Compound & Symmetry & Functional & Shear modulus [GPa] \\
\hline
RbBa3LiZrO7 & No. 2 & ML-r²SCAN & 29.1 \\